Estimates for ideal, clean interfaces

We ran surrogate r2SCAN+rVV10 on RuAl(110)/NiGe(210) (MnP type) (remark: this method has passed no lab check, and failed one on pairs that react) and found that its work of separation is 3.2 J/m^2. When P-4m2 InGaAs2(100) [zincblende (110)] on I4/mmm CsAuCl3(112) is calculated with surrogate r2SCAN+rVV10, the work of separation is 0.8 J/m^2. When tetragonal Mo2B(001)/cubic SrTl(100) is calculated with surrogate r2SCAN+rVV10, the work of separation is 2.85 J/m^2. When Fm-3m InTe(111) on Fm-3m ScS(100) is calculated with surrogate r2SCAN+rVV10, the work of separation is 0.94 J/m^2. When P-31m Li2ZrF6(10-10) on P-3c1 Mg4Ta2O9(0001) is calculated with surrogate r2SCAN+rVV10, the work of separation is 0.87 J/m^2. We ran surrogate r2SCAN+rVV10 on triclinic HfZrO4(001) [baddeleyite (001)]/rhombohedral RbLuO2(10-14) and found that its work of separation is 0.98 J/m^2. When hexagonal SrAg5(10-10)/cubic AgCl(100) is calculated with surrogate r2SCAN+rVV10 (remark: this method failed a lab check: work of separation), the work of separation is 1.52 J/m^2. We ran surrogate r2SCAN+rVV10 on hexagonal MnBi(10-10)/pyrochlore La2Zr2O7(110) (remark: this method failed a lab check: work of separation) and found that its work of separation is 0.52 J/m^2. When tetragonal GeO2(110)/antiperovskite Na3OCl(110) is calculated with surrogate r2SCAN+rVV10, the work of separation is 0.81 J/m^2. When L10 MnPt(101)/orthorhombic Te2SO7(010) is calculated with surrogate r2SCAN+rVV10 (remark: this method failed a lab check: work of separation), the work of separation is 0.61 J/m^2. We ran surrogate r2SCAN+rVV10 on Pm-3n Mo3Si(111) on P63/mmc MoSe2(0001) (remark: this method failed a lab check: work of separation) and found that its work of separation is 1.42 J/m^2. We ran surrogate r2SCAN+rVV10 on B2 TbMg(100)/tetragonal TiGa3(112) and found that its work of separation is 2.67 J/m^2.